Properties predicted by machine learning for known or invented materials (not first-principles results).

Compound	Method	Remark	Electron injection barrier [eV]
LaTe on GaAs(001)	ML-r²SCAN with HSE06 band edges	this method failed a lab check	0.6
VIr/α-Ga2O3(0001) interface	ML-r²SCAN with HSE06 band edges	this method failed a lab check	0.6
PtGe2/ZnO(10-10) interface	ML-r²SCAN with HSE06 band edges	this method failed a lab check	0.1
Er/3C-SiC(001) interface	ML-r²SCAN with HSE06 band edges	this method failed a lab check; 4f levels left out	0.4
VPt2/Ga2AsSb(110) interface	ML-r²SCAN with HSE06 band edges	this method failed a lab check	0.2
Ti4P3/GaN(0001) interface	ML-r²SCAN with HSE06 band edges	this method failed a lab check	0.4
YGa2/AlN(10-10) interface	ML-r²SCAN with HSE06 band edges	this method failed a lab check	2.4
PtGe2/Ge(110) interface	ML-r²SCAN with HSE06 band edges	this method failed a lab check	0.7
Mg2La/CdSe(10-10) interface	ML-r²SCAN with HSE06 band edges	this method failed a lab check	-0.4
EuSi2/c-BN(110) interface	ML-r²SCAN with HSE06 band edges	this method failed a lab check	2.0
V3Sb/CdTe(001) interface	ML-r²SCAN with HSE06 band edges	this method failed a lab check	0.5
TiGa3/AlGaN2(0001) interface	ML-r²SCAN with HSE06 band edges	this method failed a lab check	1.5